# Surrogate-model predictions for materials that may not exist (not first-principles results)

When tetragonal Cd4InSn2Ge2P9 (space group I-4) (T/K = 300) is calculated with ML-r2SCAN meta-GGA, the median relaxation time of heat-carrying phonons is 143 ps. When RbC2O2 (space group C2/m) (at 300 K) is calculated with ML-r2SCAN+U, the median relaxation time of heat-carrying phonons is 3.33 ps. We ran ML-r2SCAN meta-GGA on tetragonal Sr3Sn2O7 (space group I4/mmm) (T/K = 300) and found that its median relaxation time of heat-carrying phonons is 2.23 ps. We ran ML-r2SCAN+rVV10 on orthorhombic Sr2GeSe4 (space group Ama2) (T/K = 300) and found that its median relaxation time of heat-carrying phonons is 4.02 ps. We ran ML-r2SCAN meta-GGA on CaCl2O2 (space group P-3m1) (at 300 K) and found that its median relaxation time of heat-carrying phonons is 3.49 ps. We ran ML-r2SCAN meta-GGA on Li3AgO2 (space group Ibam) (at 300 K) and found that its median relaxation time of heat-carrying phonons is 9.8 ps. When LaBe2NbN4 (space group Pmn21) (at 300 K) is calculated with ML-r2SCAN meta-GGA, the median relaxation time of heat-carrying phonons is 10.8 ps. When tetragonal BaPr2ZnS5 (space group I4/mcm) (T/K = 300) is calculated with ML-r2SCAN meta-GGA, the median relaxation time of heat-carrying phonons is 7.3 ps. When cubic Ca12MgMn2Ga2O20 (space group Fd-3m) (T/K = 300) is calculated with ML-r2SCAN meta-GGA, the median relaxation time of heat-carrying phonons is 12.3 ps. When rhombohedral Sr6CdZr(BO3)6 (space group R-3) (T/K = 300) is calculated with ML-r2SCAN meta-GGA, the median relaxation time of heat-carrying phonons is 4.8 ps. When trigonal SrPSeO6 (space group P-31c) (T/K = 300) is calculated with ML-r2SCAN meta-GGA, the median relaxation time of heat-carrying phonons is 7.4 ps. We ran ML-r2SCAN+rVV10 on orthorhombic Fr2Pt3Se4 (space group Fmmm) (T/K = 300) and found that its median relaxation time of heat-carrying phonons is 12.4 ps.